formula  symmetry  system  theory  remark  result
C4H18N2O9P2  #2  -  ML-r²SCAN+rVV10  -  CBM effective mass 0.8 m0
MgSe/Ga0.6875Al0.3125As interface on GaAs(110)  -  -  ML-HSE06+SOC  this method failed a lab check  valence band offset ΔEv (positive if lower in the second layer) -1.7 eV
Mo(111)–monolayer MoSSe (Se side down) interface  -  -  ML-r²SCAN+rVV10  -  ideal work of separation (unrelaxed) 1.6 J m-2
film of Ir(001) on rock salt-structured CaO(001)  -  -  ML-r²SCAN+rVV10  this method failed a lab check  work of interfacial separation per unit area 1.3 J m-2
Rb4Zn3S5  #62  -  ML-r2SCAN  -  bulk modulus 27 GPa
(10-10) SrAl8Zn3Te16 surface  #176  -  ML-r2SCAN  -  surface energy 0.3 J m-2
La3Fe2Rh2Ge4  #71  -  ML-r2SCAN  -  free-carrier plasma frequency 1.6 eV
NiPt5  #65  -  ML-r2SCAN  -  bulk resistivity at room temperature 12 μΩ-cm
Ti(0001)–monolayer BiOCl interface  -  -  ML-r²SCAN+rVV10  -  ideal work of separation (unrelaxed) 5.4 J m-2
Ba3Co4Ge4  #221  point defect V(Co)^{0}, Co-rich  ML-r2SCAN  -  formation energy 0.2 eV
TaBe3Cu4PtAu  Pmmm  -  ML-r2SCAN  -  free-carrier plasma frequency 5.1 eV
OsW in contact with a-SiO2  -  -  ML-r2SCAN  a learned potential made the glass  work of separation W_sep without relaxation 1.5 J m-2